Learned estimates of DFT results

[ML-r²SCAN] hafnium metal (Hf) (No. 194), Sn as a dilute alloying solute: E_sol relative to the pure solute element = -0.8 eV
[ML-r²SCAN] Zr3Ti on amorphous SiO2 (remark: a learned potential made the glass; this method failed a lab check): gate electrode EWF = 3.7 eV
[ML-r²SCAN] RhBi2 on top of AlGaN2 (0001): interfacial energy per unit area (γ_int) = 1.7 J m-2
[ML-r2SCAN+rVV10] Na6NbVTe8 (No. 14) (remark: without LO-TO splitting): ω_max(Γ) = 276 1/cm
[ML-HSE] Bi2CoFeO6 (No. 146), fluorine-for-oxygen substitution (remark: further charges may be stable): (0/−) CTL above the VBM = 2.8 eV
[ML-r²SCAN] Ga8As7N (No. 216): mean linear CTE at 300 K = 7 ×10⁻⁶ K⁻¹
[ML-r2SCAN+rVV10] film of NiGe (011) on La2SiO5 (100) (remark: this method failed a lab check): work of separation W_sep = 1.0 J m-2
[ML-r2SCAN with hybrid band edges] amorphous Nb0.5Sr0.5O1.37N0.59 gate dielectric on GaN (remark: a learned potential made the glass; this method failed a lab check): ΔEc (barrier for electrons) = 1.2 eV
[ML-r2SCAN+rVV10] copper tantalum nitride (CuTaN2) (No. 217), (321) surface: surface energy γ = 1.7 J m-2
[ML-r²SCAN] trinickel phosphide (Ni3P) (No. 221), P–Ni antisite pair, charge: 0: antisite pair formation energy (nearby sites) = 2.5 eV
[ML-r²SCAN] zinc-blende Si0.5Sn0.5: estimated bandgap = 0.5 eV
[ML-HSE] Ba7Sc3TiB3O18 (No. 148): estimated bandgap = 4.4 eV
[ML-r²SCAN] largely disordered RuZr gate electrode on amorphous HfO2 (remark: a learned potential made the glass; this method failed a lab check): gate electrode EWF = 3.7 eV
[ML-r2SCAN+rVV10] P4/mmm TiAl(110) on P-3m1 SiTe2(01-11), fit 4 (remark: this method failed a lab check): work of separation W_sep = 2.2 J m-2
[ML-r2SCAN+rVV10] NaPb2AcS4 (No. 139): electron band mass = 0.21 mₑ
[ML-r²SCAN] SrPdS2 (No. 63): estimated bandgap = 0.3 eV
[ML-r2SCAN+rVV10] Pd(001) on Mg2SiO4(100) (olivine structure) (remark: this method failed a lab check): work of separation W_sep = 1.1 J m-2
[ML-r²SCAN] ScAs2Ni9 (Pmmn): ωp = 2.7 eV
[ML-HSE] KCaOF (No. 62): estimated bandgap = 4.7 eV
[ML-r2SCAN+rVV10] amorphous TiO2/B2O3-doped SiO2 (13.1 mol% TiO2 and 9.3 mol% B2O3) (remark: a learned potential made the glass): E_form = -2.9 eV atom⁻¹
[ML-r²SCAN] a-Si0.62Al0.38O0.92N0.59 (remark: a learned potential made the glass): estimated band gap including tail states = 3.6 eV
[ML-r²SCAN] Ni3Ga2O6 (R3c), (01-12) surface: surface energy γ = 1.4 J m-2
[ML-r2SCAN+D4, from the Fermi surface] Ga12PtSe2O2 (No. 115): directionally averaged Drude plasma energy = 3.2 eV
[ML-r²SCAN] Zn6Se5S (No. 12), (10-1) surface, from the bulk band edges: valence band maximum below the vacuum level = 5.4 eV